Surrogate-model predictions

{"formula": "LaGaO₃(001) covered by NbIr(100)", "xc": "ML-r2SCAN+rVV10", "remark": "this method failed a lab check: work of separation", "work of separation W_sep [J/m²]": 3.08}